## K3RuO in Cm, (11-2) surface
ML-r2SCAN+rVV10 results
surface energy γ: 0.2 J/m²

## BaScCdCuO4 in P-1
ML-HSE06 results
high-frequency dielectric constant ε_∞: 4.2

## Cr2Cs2GdI2La4O19 in No. 2
ML-HSE06 results
predicted bandgap: 2.6 eV

## Pd5B2 on AlGaN2(10-10)
ML-r2SCAN with HSE06 band edges results
remark: this method failed a lab check
n-type Schottky barrier: 1.8 eV